Learned estimates of DFT results (not calculations).

Crystal  Symmetry  Case  Functional  Remark  Result
NiSi(111) (Pnma) on a Ca2Si(001) (Pnma) substrate  -  -  ML-r²SCAN+rVV10 with HSE06 band edges  this method failed a lab check  E_c − E_F at the interface 0.52 eV
BiRuSn2  Cmce, #64  (100) surface  ML-RPBE  -  E_ads(N) from RPBE 1.37 eV
AgSc31Se32Te16  P-1  (100) surface  ML-r2SCAN  -  surface energy σ 0.42 J/m²
Cu3LaS6Sc2  Cmcm, #63  -  ML-r2SCAN  -  modulus of elasticity in shear 39.8 GPa
Fe(110) on a TeO2(101) (paratellurite structure) substrate  -  -  ML-r²SCAN+rVV10 with HSE06 band edges  -  E_c − E_F at the interface 1.82 eV
MgHg3O4  C2  -  ML-r²SCAN and HSE06  -  static dielectric constant κ 9.1
BaRh3B2  P6/mmm  Rh and Ba on each other's sites, charge: 0  ML-r2SCAN  -  antisite pair formation energy (nearby sites) 5.32 eV
titanium (Ti)  P63/mmc, #194  dilute Sc impurity  ML-r2SCAN  -  heat of solution with respect to the pure elemental solute 0.44 eV